Properties predicted by machine learning for possibly hypothetical materials (not calculations).

[ML-r2SCAN+rVV10 with HSE06 band edges] monolayer TiS3 on Ti3C2Cl2 (remark: this method failed a lab check): Schottky barrier Φn = 0.3 eV
[ML-r2SCAN+rVV10 with HSE06 band edges] ML MoSe2 in contact with Ti3C2Cl2 (remark: this method failed a lab check): Schottky barrier Φn = 0.8 eV
[ML-r2SCAN+rVV10 with HSE06 band edges] ML ZrS3 in contact with Pt (111) (remark: this method failed a lab check): Schottky barrier Φn = 0.3 eV
[ML-r2SCAN+rVV10 with HSE06 band edges] ML h-BN in contact with ZrSiSe (remark: this method failed a lab check): Schottky barrier Φn = 3.8 eV